# Estimates from a network trained on simulations (not first-principles results)

compound, space group, theory, result
hexagonal SnAu2AgSb4, "P6/mmm, No. 191", ML-r2SCAN+rVV10, ΘD 162 K
tetragonal PtAgV6, "I-4m2, No. 119", ML-r²SCAN, imaginary part of the interband dielectric function at 0.75 eV 72